Surrogate-model predictions

Zn (0001) on a RbCl (110) substrate / surrogate r2SCAN+rVV10 (remark: this method failed a lab check: work of separation) / work of separation: 0.31 J m-2
Pm-3m NdHg(110) on P63/mmc La(0001) / surrogate r2SCAN+rVV10 / work of separation: 1.86 J m-2
YCu5 (10-10) on a cubic La (111) substrate / surrogate r2SCAN+rVV10 / work of separation: 2.5 J m-2
TaB (001) on a ZrSi2 (001) substrate / surrogate r2SCAN+rVV10 / work of separation: 3.93 J m-2
ZrTe (10-10) on a PdCoO2 (0001) substrate / surrogate r2SCAN+rVV10 / work of separation: 2.58 J m-2
TaN (11-20) [P-6m2] on a Ti (10-11) substrate / surrogate r2SCAN+rVV10 / work of separation: 4.88 J m-2
TiSi2 (001) [Cmcm] on a PtTe (0001) substrate / surrogate r2SCAN+rVV10 / work of separation: 1.01 J m-2
I4/mmm WSi2(110) on P-6m2 MoP(10-10) / surrogate r2SCAN+rVV10 / work of separation: 2.52 J m-2
P63/mmc Lu(0001) on Cmcm VB(010) / surrogate r2SCAN+rVV10 / work of separation: 3.94 J m-2
Fm-3m VN(100) on Pm-3m CsAu(100) / surrogate r2SCAN+rVV10 (remark: this method failed a lab check: work of separation) / work of separation: 0.68 J m-2
Ir2P (111) on an Al (111) substrate / surrogate r2SCAN+rVV10 / work of separation: 3.73 J m-2
ZnF2 (100) on a KO (111) substrate / surrogate r2SCAN+rVV10 / work of separation: 0.51 J m-2